A fitted model's guesses.

compound & space group & theory & refractive index \\
\hline
VCrO4 & Cmcm & ML-HSE06 & 2.16 \\